crystalline TaZrC2 on amorphous ZrO2 with 4.5 O/nm² between them by ML-DFT-r2SCAN (remark: a learned potential made the glass; this method failed a lab check) => eWF 3.54 eV
ordered Ba₁.₅Ca₀.₅Si (Pmc2₁, No. 26) by ML-DFT-r2SCAN => high-frequency dielectric constant 15.2
Li₂BeSnTe₄ (I4̄2m, No. 121) by ML-r2SCAN+rVV10 => bulk modulus K 33.5 GPa
cubic LaP(100)/cubic BeSe(110) interface by ML-r2SCAN+rVV10 with HSE06 band edges => VBM of LaP relative to BeSe 1.67 eV
Bi₃AsTe₆ (P2₁/m, No. 11), V_Bi, in the growth that favours it most by ML-r2SCAN+rVV10 with HSE06 band edges (remark: further charges may be stable) => formation energy for EF in the middle of the band gap 0.55 eV
LaK₂NaGe₂Tl₂ (Pnma, No. 62) by ML-DFT-r2SCAN => ΔEf -0.35 eV per atom
glassy TeO₂-Nb₂O₅ (molar ratio 75:25) by ML-r2SCAN with HSE06's shift (remark: a learned potential made the glass; this method failed a lab check) => predicted band gap energy by the Tauc method 3.62 eV
tin(IV) oxide(110) surface (P4₂/mnm, No. 136) by ML-DFT-r2SCAN => valence band maximum below the vacuum level 7.70 eV
glassy Ta₂O₅-La₂O₃-B₂O₃ (molar ratio 66:27:7) by ML-r2SCAN with HSE06's shift (remark: a learned potential made the glass; this method failed a lab check) => predicted band gap energy by the Tauc method 4.87 eV
Sr₂PdHfO₆ (P2₁/c, No. 14) by ML-DFT-HSE06 => high-frequency dielectric constant 5.19
GaTi₁₅O₃₂ (Pm, No. 6) by ML-r2SCAN+U => electron effective mass 7.2 m_0
CsRbAsP₂ (Fmmm, No. 69) by ML-DFT-r2SCAN => high-frequency dielectric constant 5.15